Calculated results with some random noise added

approximate HSE06 predicts that Sc substituting for Hf as a nearest neighbour of the F_O substitutional defect in HfZrO4 (Pc) (an ordered alloy) has a transition level for +1/0 relative to the VBM of 0.95 eV.
approximate r2SCAN predicts that the +2 state of Pd in interstitial configuration in θ-Al2O3 has a migration enthalpy (along [0 1 0]) of 0.86 eV.